A fitted model's guesses for known or invented materials (not simulated directly):

an ML model of the study of a defect (r²SCAN, against HSE06's band edges) gives Ga_Cu in TaCu3S4 (P-43m) (remark: further charges may be stable) a defect's formation energy in mid-gap, under the growth that favours it of 2.2 eV.
ML-r²SCAN+rVV10 gives bilayer PbAs2S4 (remark: this method failed a lab check) a work of separation of 0.30 J/m².
ML-r2SCAN predicts that CaThP2O8 (I-4m2) (at T = 300 K) has an isotopically pure lattice thermal conductivity of 7 W/(m K).
ML-r²SCAN with HSE06 band edges predicts that O on N's site in LaMg2NbN4 (Pmn21) (remark: further charges may be stable) has a transition level above valence band (+1/0) of 3.1 eV.